Estimates from a network trained on simulations (not simulated directly)

Pb(001)/Sr-ended orthorhombic perovskite-type SrSnO3(010) stack
functional: ML-r2SCAN+rVV10
remark: this method failed a lab check
reversible work per unit area to separate the interface into two free surfaces: 0.47 J m⁻²

Mg(0001)/matlockite-type BiOCl(001) stack
functional: ML-r2SCAN+rVV10
remark: this method failed a lab check
reversible work per unit area to separate the interface into two free surfaces: 0.27 J m⁻²

Pb(111) on MgSiN2(100) (β-NaFeO2 structure)
functional: ML-r2SCAN+rVV10
remark: this method failed a lab check
reversible work per unit area to separate the interface into two free surfaces: 1.02 J m⁻²

Cu(111)/Si-ended caesium chloride-type RuSi(111) stack
functional: ML-r2SCAN+rVV10
remark: this method failed a lab check
reversible work per unit area to separate the interface into two free surfaces: 2.96 J m⁻²

Cd(0001)/ZrO2(101) (tetragonal zirconia type) stack
functional: ML-r2SCAN+rVV10
remark: this method failed a lab check
reversible work per unit area to separate the interface into two free surfaces: 0.51 J m⁻²

K(110)/BN(0001) (layered boron nitride type) stack
functional: ML-r2SCAN+rVV10
remark: this method failed a lab check
reversible work per unit area to separate the interface into two free surfaces: 0.19 J m⁻²

CuZn(110)/C(0001) (graphite type) stack
functional: ML-r2SCAN+rVV10
remark: this method failed a lab check
reversible work per unit area to separate the interface into two free surfaces: 0.38 J m⁻²

Co(0001)/CrB-type YSi(010) stack
functional: ML-r2SCAN+rVV10
remark: this method failed a lab check
reversible work per unit area to separate the interface into two free surfaces: 2.71 J m⁻²